Compound	Functional	Remark	Formation energy [eV/atom]
melt-quenched amorphous Ge₁₅Si₁₀As₄₃Te₃₂	ML-r2SCAN+D3	a learned potential made the glass	0.07
melt-quenched amorphous Si₀.₅₈Sr₀.₂₇Mg₀.₁₅O₁.₃₁₂N₀.₁₇₉	ML-DFT-r2SCAN	a learned potential made the glass	-2.82
melt-quenched amorphous Mg₀.₅₆Si₀.₄₄O₀.₇₆₆N₀.₄₅	ML-DFT-r2SCAN	a learned potential made the glass	-2.20
melt-quenched amorphous Ge₂₄As₁₁Se₃₈S₂₇	ML-r2SCAN+D3	a learned potential made the glass	-0.16
melt-quenched amorphous Ta₀.₆Si₀.₃₅La₀.₀₅O₁.₂₀₉N₀.₇₁	ML-DFT-r2SCAN	a learned potential made the glass	-2.18
melt-quenched amorphous (La₂O₃)₀.₃₇₉(SiO₂)₀.₆₂₁	ML-DFT-r2SCAN	a learned potential made the glass	-3.41
amorphous Si57Al43 oxynitride with 11% N	ML-DFT-r2SCAN	a learned potential made the glass	-2.74
melt-quenched amorphous Si₁₀As₂₉Te₄₄S₁₇	ML-r2SCAN+D3	a learned potential made the glass	-0.04
melt-quenched amorphous (Al₂O₃)₀.₂₉₉(SiO₂)₀.₄₂₉(TiO₂)₀.₂₇₃	ML-DFT-r2SCAN	a learned potential made the glass	-3.04
melt-quenched amorphous (SiO₂)₀.₆₇₅(La₂O₃)₀.₃₂₅	ML-DFT-r2SCAN	a learned potential made the glass	-3.36
melt-quenched amorphous (SrO)₀.₅₃₂(SiO₂)₀.₄₀₄(Al₂O₃)₀.₀₆₄	ML-DFT-r2SCAN	a learned potential made the glass	-3.19
melt-quenched amorphous (SiO₂)₀.₅₇₁(Y₂O₃)₀.₂₂₁(Al₂O₃)₀.₂₀₇	ML-DFT-r2SCAN	a learned potential made the glass	-3.26
melt-quenched amorphous (Ta₂O₅)₀.₃₉₂(Al₂O₃)₀.₂₀₈(SiO₂)₀.₄	ML-DFT-r2SCAN	a learned potential made the glass	-2.97
melt-quenched amorphous Ge₁₇As₈Sb₉Se₆₆	ML-r2SCAN+D3	a learned potential made the glass	-0.14
amorphous As31Sb14Se55	ML-r2SCAN+D3	a learned potential made the glass	-0.06
melt-quenched amorphous Ge₃₀Se₄₉S₂₁	ML-r2SCAN+D3	a learned potential made the glass	-0.19